In place of calculations or measurements, all entries below give a machine-learned model's estimate of what the named method would yield. Some random noise has been added.

The surrogate r2SCAN meta-GGA number for the bulk-to-interface transfer energy (dopant energy at the best interface site minus that in the semiconductor) of a single Pt interstitial located at the Si(001)/Sc0.6La0.4O1.5 boundary (remark: an idealized interface; a learned potential made the glass) is -0.39 eV.
What does surrogate r2SCAN meta-GGA give for the best-site segregation energy (interface minus semiconductor interior) of In at a site normally held by Si at the Pt2Si/Si(111) interface (remark: an idealized interface)? -1.0 eV.
As for Sn occupying one Si site at the boundary between SiGe(001) and a film of Y (hcp) (remark: an idealized interface), the solute segregation energy (energy with the dopant at its preferred interface site less that with it in the semiconductor) with surrogate r2SCAN meta-GGA comes out at -0.1 eV.
Estimated interfacial segregation energy (energy at the preferred interface site, taking the semiconductor interior as zero) for an interstitial N atom where NbGe2 meets Si(110) (remark: an idealized interface) (surrogate r2SCAN meta-GGA): -1.49 eV.
The surrogate r2SCAN meta-GGA segregation energy (final minus initial energy as the dopant leaves the semiconductor interior for the best interface site) for a single H interstitial at the interface between Ru2Si and Ge(110) (remark: an idealized interface) is -1.5 eV.
Density functional theory with surrogate r2SCAN meta-GGA puts the segregation energy (final minus initial energy as the dopant leaves the semiconductor interior for the best interface site) for interstitial S at the interface between Cu (fcc) and SiGe(110) (remark: an idealized interface) at -1.68 eV.
For Zn at a site normally held by Ge at the interface between Fe and Ge(110) (remark: an idealized interface), the dopant segregation energy expected from surrogate r2SCAN meta-GGA is -0.5 eV.
For one Cr atom in an interstitial position at the Si(001) face beneath a layer of B0.9Hf0.1O1.55 (remark: an idealized interface; a learned potential made the glass), the interface segregation energy (lowest-energy interface site minus semiconductor bulk site) at the surrogate r2SCAN meta-GGA level of theory is about 0.3 eV.
Entry for an extra F atom between lattice sites at the interface of SiGe(001) with an overlayer of ZrGe2 (C49) (remark: an idealized interface): surrogate r2SCAN meta-GGA segregation energy per atom (most stable interface position minus a position inside the semiconductor) = about -0.7 eV.
